Estimated by a model fitted to DFT

At the ML-predicted HSE06 level, Ge on Sr's site next to a vacancy of Ti in tetragonal SrTiO3 (I4/mcm) shows a charge-neutral pair binding energy of 2.48 eV.

According to ML-predicted HSE06, a nearest-neighbor pair of interstitial O and substitutional Li on the Al sublattice in α-Al2O3 has a pair binding energy for a Fermi level at the conduction band's bottom of -0.89 eV.

At the ML-HSE06 level, the nearest-neighbour pair of one Sn atom in place of a host Al atom and the Sr-on-Al substitution in wurtzite AlN (P63mc) shows a binding energy in the neutral charge state of 4.04 eV.

According to ML-estimated HSE06, one S atom in place of a host O atom with a vacancy on the N sublattice as its nearest neighbour in orthorhombic Si2N2O has a neutral binding energy of 0.72 eV.

At the ML-estimated HSE06 level, an Y atom occupying a Zn site paired with an extra, interstitial Cl atom in ZnTe (F-43m) shows a binding energy for E_F pinned at the conduction band's bottom of 0.44 eV.

At the ML-HSE06 level, the Fe_i-Li_i complex in zinc-blende GaAs shows a neutral binding energy of 0.14 eV.

According to ML-estimated HSE06, Hf on In's site next to Zr on In's site in In0.5Ga0.5As, with In and Ga in alternate (001) planes (the real alloy is mostly random) has an energy released by the reaction Hf_In(+1) + Zr_In(+1) → Hf_In–Zr_In(+2) of -0.23 eV.

According to ML-predicted HSE06, Ag on Zr's site next to Nb on Zr's site in monoclinic ZrO2 (P21/c) has a binding energy in the neutral charge state of 3.26 eV.

At the ML-estimated HSE06 level, Li substituting for Ga and the Sn-on-Ga substitution side by side in wurtzite GaN shows a binding energy evaluated at mid-gap of 1.01 eV.

At the ML-HSE06 level, the first-neighbour pair formed by S at a site normally held by C and interstitial Be in diamond shows an energy lowering upon pairing, S_C(-1) + Be_i(0) → S_C–Be_i(-1) of 2.08 eV.

At the ML-estimated HSE06 level, interstitial O in the first coordination shell of substitutional Zn on the Ga site in monoclinic Ga2O3 shows a binding energy with pair and constituents neutral of 1.29 eV.

At the ML-predicted HSE06 level, the C_i defect directly beside Pt substituting for Si in 4H-SiC shows a binding energy of the neutral pair of 2.76 eV.

At the ML-HSE06 level, Na on Hf's site next to interstitial O in monoclinic HfO2 shows a pair binding energy for a Fermi level at the conduction band's bottom of -0.66 eV.

At the ML-predicted HSE06 level, Be occupying one Si site directly beside Mg occupying one Si site in β-Si3N4 shows an energy released by the reaction Be_Si(-1) + Mg_Si(-1) → Be_Si–Mg_Si(-2) of 0.2 eV.

According to ML-estimated HSE06, Sn at a Si site paired with a Cr atom at an interstitial site in α-quartz SiO2 has a stabilization energy of the pair in Sn_Si(-1) + Cr_i(-1) → Sn_Si–Cr_i(-2) of 0.92 eV.

At the surrogate HSE06 level, Pt on the Ge sublattice adjacent to one Cr atom in an interstitial position in SiGe, ordered as zinc blende (the real alloy is random) shows a binding energy when E_F lies at the conduction band's bottom of 1.11 eV.